ML estimates for materials that may not exist (not simulated directly).

In3AsSe3 (Cm, No. 8), 300 K | ML-r2SCAN+rVV10 | isotopically pure lattice thermal conductivity: 2.38 W/(m K)
Li6ZnCu8SiS10 (Pmn21, No. 31), 300 K | ML-r2SCAN+rVV10 | isotopically pure lattice thermal conductivity: 1.36 W/(m K)
Ga2SbAs3 (P31, No. 144), 300 K | ML-r2SCAN+rVV10 | isotopically pure lattice thermal conductivity: 9.3 W/(m K)
Sr3CoInO6 (R-3c), at 300 K | ML-r2SCAN+U | isotopically pure lattice thermal conductivity: 7.3 W/(m K)